Machine-learning estimates (not calculations):

Formula  Functional  Remark  Gravimetric density [g/cm³]
44.9P2O5·40.6ZrO2·14.5HfO2 glass  ML-r2SCAN+rVV10  a learned potential made the glass  3.7
amorphous Fe46Zn54  ML-r²SCAN  a learned potential made the glass  7.7
49SnO2·45HfO2·6TiO2 glass  ML-r2SCAN+rVV10  a learned potential made the glass  7.7
amorphous Ni oxynitride with 55% N  ML-r2SCAN+rVV10  a learned potential made the glass  6.1
amorphous Si61K39 oxide  ML-r2SCAN+rVV10  a learned potential made the glass  2.3
As35Sb6S59 glass  ML-r2SCAN+rVV10  a learned potential made the glass  3.3
75TiO2·25Nb2O5 glass  ML-r2SCAN+rVV10  a learned potential made the glass  4.2
Zr26Te20Se31S23 glass  ML-r2SCAN+rVV10  a learned potential made the glass  4.8
95La2O3·5Al2O3 glass  ML-r2SCAN+rVV10  a learned potential made the glass  6.1
90.5Nb2O5·9.5HfO2 glass  ML-r2SCAN+rVV10  a learned potential made the glass  4.3
amorphous Y52Si43La5 oxide  ML-r2SCAN+rVV10  a learned potential made the glass  4.2
La0.84Al0.1Zr0.06O0.254N0.851 glass  ML-r2SCAN+rVV10  a learned potential made the glass  6.0